Approximate values: calculated results with some random noise added.

Evaluating the donor ionization energy (+/0) for chlorine replacing oxygen next to nitrogen replacing oxygen in wurtzite zinc monoxide with approximate HSE06 hybrid DFT gives 1.42 eV.
Method: approximate r2SCAN meta-GGA; property: migration barrier in all three dimensions; structure: diffusion of the N_O-Vac_O complex in bixbyite yttrium(III) oxide (Ia-3, q=+1); value: 1.44 eV.
For Fd-3m YPt2(111) on R-3m KNdTe2(0001) (remark: this method failed a lab check: a barrier's change between two metals on one substrate; 4f levels left out), we find the approximate r2SCAN+rVV10 with HSE06 band edges hole Schottky barrier to be about 1.69 eV.
Next is silicon replacing aluminum next to titanium replacing aluminum in alpha-aluminium oxide (R-3c), where approximate HSE06 hybrid DFT puts the complex binding energy for Fermi energy at mid-gap (positive if bound) at about -0.10 eV.
Property: migration barrier in all three dimensions; system: platinum interstitial migration in ordered zinc blende In0.5Ga0.5As (P-4m2, q=0); approximate r2SCAN meta-GGA value: 0.5 eV.
The entry for In substituting for Ge or Si at the Si0.5Ge0.5/Si(001) heterointerface (0.84×10¹⁴ per cm²) (remark: the alloy is an ordered stand-in) records the approximate r2SCAN meta-GGA interfacial segregation energy relative to bulk Si0.5Ge0.5 as about 0.16 eV.
System: the ErSi/GaN(10-10) contact (remark: this method failed its lab check; 4f levels left out); functional: approximate r2SCAN with HSE06 band edges; electron Schottky barrier: 0.93 eV.
Method: approximate HSE06 hybrid DFT; property: donor ionization energy (+/0); structure: gallium replacing zirconium next to the fluorine interstitial in monoclinic zirconium oxide (remark: Ga_Zr–F_i(+1) can rearrange into a lower defect; a lower state of Ga_Zr–F_i(+1) may be missing); value: 4.7 eV.
Density functional theory with approximate HSE06 hybrid DFT puts the complex binding energy for Ca_Y⁰ + Vac_Y²⁺ ⇌ (Ca_Y–Vac_Y)²⁺ (positive if bound) for calcium replacing yttrium next to an yttrium vacancy defect in C-type yttrium(III) oxide (remark: Ca_Y–v_Y(+2) can rearrange into a lower defect; the host may rearrange around Ca_Y–v_Y(+2); the host may rearrange around v_Y(+2); a lower state of v_Y(+2) may be missing) at 0.61 eV.
Note on Sb in place of Ge or Si at the interface of Ge on Si(001) (1.69×10¹⁴ per cm²): partitioning energy (bulk Ge minus bulk Si) with approximate HSE06 hybrid DFT is 0.1 eV.
Here the energy barrier for migration along [0 1 0] for Br migration by the interstitial mechanism in Ga2O3 (C2/m, β-phase, charge -1) (remark: In r2SCAN a form with the displaced host atom further from the guest, or the host further rearranged, lies up to 0.2 eV below the lowest compact form) is given by approximate r2SCAN meta-GGA as about 0.3 eV.
Using approximate HSE06 with spin–orbit coupling, we find that the Ec(second layer) - Ec(first layer) for In0.4375Ga0.5625P/AlAs0.8125P0.1875 on GaAs(001) is about -0.01 eV.
Modelling the MgB9N(0001)/CaGa4O7(100) heterointerface with approximate r2SCAN+rVV10 with HSE06 band edges, one finds that the Ec(film) - Ec(substrate) is 1.23 eV.
Approximate r2SCAN meta-GGA | silicon replacing gallium next to an oxygen vacancy defect in monoclinic indium gallium zinc oxide (InGaZnO4) (P2/m, an ordered alloy) | complex binding energy for Si_Ga⁺ + Vac_O²⁺ ⇌ (Si_Ga–Vac_O)³⁺ (positive if bound) | -0.12 eV
For substitutional As on Si site 1 of plane 1, with 4 Si nearest neighbors, in sample 1 of an amorphous Pt0.50Si0.50 contact to Si, the electron injection barrier shift expected from approximate r2SCAN (VASP, unrelaxed, k points: 2, spin orbit: False) is about -0.39 eV.
The approximate HSE06 hybrid DFT result for the complex binding energy for neutral pair from neutral constituents (positive if bound) of lanthanum replacing zirconium next to yttrium replacing zirconium in zircon (ZrSiO4) is 0.2 eV.
When platinum interstitial migration in orthorhombic yttrium(III) fluoride (Pnma, q=0) is treated with approximate r2SCAN meta-GGA, the upper bound on the 3D migration barrier is about 0.71 eV.
Approximate HSE06 hybrid DFT energy barrier for migration along [0 0 1] for beryllium interstitial migration in α-quartz silicon(IV) oxide (P3221, q=+2): about 0.74 eV.
